The following values are all machine-learning estimates of the named functional's results, rather than calculations or measurements. Some random noise has been added.

Result for the Cr–Nb complex (Crᵢ–Nbᵢ) in anatase TiO₂ (I4₁/amd), ML-HSE06 hybrid DFT level, binding energy (positive if they attract) (between neutral defects): about 0.08 eV.
Checked the ML-HSE06 hybrid DFT binding energy (energy cost of separating the pair) for neutral pair from neutral constituents for Li at an interstitial site neighboring vanadium substituting for Si in zirconium silicate (ZrSiO<sub>4</sub>) (I4<sub>1</sub>/amd) and got 0.80 eV.
In the case of a substitutional silicon impurity at the titanium site adjacent to a substitutional zirconium impurity at the titanium site (Si_Ti–Zr_Ti) in antiferrodistortive SrTiO₃, the binding energy E_b (neutral pair from neutral constituents, energy cost of separating the pair) from ML-HSE06 hybrid DFT is about 0.7 eV.
The ML-HSE06 hybrid DFT value of the binding energy (positive if they attract) (between neutral defects) for a Crᵢ-Ru_Zn pair in zinc-blende ZnS (F4̄3m) is 3.38 eV.
ML-HSE06 hybrid DFT puts the binding energy (energy released on pairing) for neutral pair from neutral constituents for the (W(Zn)–Hᵢ) defect complex in zinc blende ZnS at about 2.7 eV.
Estimated pair binding energy (positive means attraction) for neutral defects for a Be substitutional on La next to a S interstitial defect (Be_La–S_i) in hexagonal La2O3 (P-3m1, No. 164) (ML-HSE06 hybrid DFT): about 1.8 eV.
If you need the binding energy (positive if they attract) (between neutral defects) for the (Mo_Ga + H_P) complex in 3C-GaP, ML-HSE06 hybrid DFT gives 0.92 eV.
The ML-HSE06 hybrid DFT value of the binding energy (positive if they attract) (between neutral defects) for the Pt-P pair (Pt(Sn)–P(O)) in cassiterite (tin dioxide) is about 1.53 eV.
Estimated association energy (positive if bound) for neutral defects for a vacancy of O next to Ag on Ge's site in alpha-quartz GeO2 (P3121) (ML-HSE06 hybrid DFT): 4.0 eV.
Note on a carbon interstitial adjacent to manganese replacing zinc in ZnSe: E_b (neutral pair from neutral constituents, energy released on pairing) with ML-HSE06 hybrid DFT is about 3.8 eV.
For a Zn–Nb defect pair (Zn_{Mo}–Nb_{i}) in molybdenite (molybdenum disulphide) (P6_3/mmc), the complex binding energy (positive if bound) for neutral pair from neutral constituents at the ML-HSE06 hybrid DFT level of theory is 2.0 eV.
With the ML-HSE06 hybrid DFT functional, the binding energy (positive if they attract) (between neutral defects) for the (Ga_Ti + Oᵢ) complex in anatase TiO₂ works out to 0.01 eV.
The ML-HSE06 hybrid DFT data give the pairing energy (isolated neutral defects minus neutral pair, positive if bound) for 1L-WS2 containing the Si_W substitutional defect and the fluorine adatom as nearest neighbours as 1.80 eV.
